Values estimated by a neural network (not simulated directly):

formula & space group & system & method & remark & result \\
\hline
amorphous Si$_{0.63}$Mg$_{0.27}$B$_{0.1}$O$_x$N$_y$ (N/(N+O) = 0.65) & - & - & ML-r2SCAN+rVV10 & a learned potential made the glass & formation energy per atom (E$_{form}$) -1.69 eV per atom \\
ZrRh$_3$/CdTe(110) Schottky contact & - & - & ML-r²SCAN & - & interfacial energy σ 0.71 J m⁻² \\
triclinic BeGd$_2$Rb$_2$Te$_9$ & P1 & - & ML-r2SCAN+rVV10 & - & modulus of rigidity (G) 12.0 GPa \\
trigonal AgAs$_2$Bi$_3$ & P31m & - & ML-r2SCAN+rVV10 & - & estimated E$_{gap}$ 0.00 eV \\
monoclinic ReTa$_5$H$_3$ & Cm & - & ML-r2SCAN, from the Fermi surface & - & mean plasma frequency 4.48 eV \\
trigonal ZnSbVO$_6$ & P$\bar{3}$1c & at 300 K & ML-r2SCAN+U & - & isotope-pure lattice thermal conductivity (LTC) 3.2 W/mK \\
monoclinic LuGdSiO$_5$ & P2$_1$/c & - & ML-r²SCAN & - & estimated E$_{gap}$ 4.69 eV \\
amorphous Ta60Sr40 oxide & - & - & ML-r2SCAN with HSE06's shift & a learned potential made the glass; this method failed a lab check & estimated Tauc optical gap 5.07 eV \\
amorphous Ge$_{13}$Se$_{77}$Si$_{10}$ & - & - & ML-r2SCAN+rVV10 & a learned potential made the glass & mass density (ρ) 3.89 g/cm3 \\
junction between GaSb and In$_{0.5625}$Al$_{0.4375}$As$_{0.5625}$Sb$_{0.4375}$, strained to In$_{0.25}$Al$_{0.75}$Sb (110) & - & - & ML-HSE06 + spin-orbit coupling & this method failed a lab check & valence band offset ΔE$_v$ (positive if lower in In$_{0.5625}$Al$_{0.4375}$As$_{0.5625}$Sb$_{0.4375}$) 0.46 eV \\
YAlO$_3$(100) on MgTe(11$\bar{2}$0) & - & - & ML-r2SCAN+rVV10 with HSE06 band edges & - & valence band offset ΔE$_v$ (positive if lower in MgTe) -2.80 eV \\
P41212 TeO2(110) on Cmcm MgTi2O5(001) & - & - & ML-r2SCAN+rVV10 & this method failed a lab check & work per unit area to separate the interface into two free surfaces 0.97 J m⁻² \\